These calculated values have been blurred a little, so none is exact

When Cu_int, q = +1 in LiTaO3 (rhombohedral) is calculated with approximate r2SCAN, the long-range migration barrier (within the (0 0 1) plane) is 1.16 eV.
We ran approximate r2SCAN on H atom at an interstitial site [-1] in α-Al2O3 and found that its migration barrier (in all three dimensions) is 1.25 eV.
When mobile interstitial Mg, q = +2 in HfO2 (Pca21) (polar orthorhombic) is calculated with approximate r2SCAN, the diffusion barrier (along [0 0 1]) is 2.24 eV.
When interstitial Ag diffusion in AlN (P63mc) (wurtzite, charge +1) is calculated with approximate r2SCAN, the activation energy for migration (within the (0 0 1) plane) is 1.27 eV.
We ran approximate r2SCAN on As(i) with charge +1 in zinc-blende InP (remark: The lowest form's or the saddle's largest moves, in the smaller cell and then in HSE06, add up to over 0.8 Å, so HSE06's value is less sure) and found that its migration barrier (in all three dimensions) is 0.97 eV.
We ran approximate r2SCAN on interstitial Ar in charge state 0 in α-quartz SiO2 and found that its energy barrier for diffusion (excluding formation) (along [0 0 1]) is 0.03 eV.
We ran approximate r2SCAN on W migration by the vacancy mechanism in ZrN (Fm-3m) (rock-salt, on Zr's site, paired with a vacancy of Zr) (remark: The lowest form has the vacancy as far from the guest as the definition allows, so they may repel, and be kept together only by the definition) and found that its rate-limiting migration barrier (in all three dimensions) is 3.99 eV.
We ran approximate HSE06 on Si_Ge–V_Ge pair, q = -2 in Ge (Fd-3m) (diamond-cubic, unpaired electrons: 2) (remark: The lowest form has the vacancy as far from the guest as the definition allows, so they may repel, and be kept together only by the definition; At the lowest form or the saddle a carrier is only weakly bound, and spreads over much of the supercell; If the spin changes on the way, to 0 unpaired electrons, the barrier in r2SCAN could be as low as 0.39 eV; If the spin changes on the way, to 0 unpaired electrons, the barrier in HSE06 could be as low as 0.41 eV) and found that its migration barrier (in all three dimensions) is 0.28 eV.
We ran approximate r2SCAN on Ti-site In with an adjacent Ti vacancy in TiSi2 (Fddd) (C54) and found that its hopping barrier for long-range diffusion (along [1 0 1]) is 4.08 eV.
When Y migration by the vacancy mechanism in Ga2O3 (C2/m) (β-phase, on Ga's site, paired with a vacancy of Ga, charge -3) is calculated with approximate r2SCAN (remark: r2SCAN's barrier changed by +0.34 eV from the smaller supercell to the larger, so it may not be converged in the cell's size; In r2SCAN a form with the empty site further from the guest, or the host further rearranged, lies up to 0.2 eV below the lowest compact form), the hopping barrier for long-range diffusion (along [0 1 0]) is 2.06 eV.
We ran approximate r2SCAN on the Ge_Cu-V_Cu pair in fcc Cu and found that its rate-limiting migration barrier (in all three dimensions) is 1.06 eV.
We ran approximate HSE06 on Si migration by the interstitial mechanism in WSe2 (P63/mmc) (bulk 2H, charge 0) and found that its migration energy (within the (0 0 1) plane) is 1.58 eV.